{"formula": "glassy Se61Si31Ge8", "xc": "ML-DFT-HSE06", "remark": "a learned potential made the glass", "estimated band gap (tail states excluded) [eV]": 2.69}
{"formula": "glassy Y2O3-SiO2-MgO (35.1 mol% Y2O3 and 17.6 mol% MgO, balance SiO2)", "xc": "ML-DFT-r2SCAN", "remark": "a learned potential made the glass", "estimated E_gap (incl. tail states) [eV]": 4.46}